Values estimated by a neural network for materials that may not exist (not calculations)

Calculations on the (10-1) facet of Cr4OF14 (#12) (from the bulk band edges) with ML-HSE06 yield an ionization potential of 10.3 eV.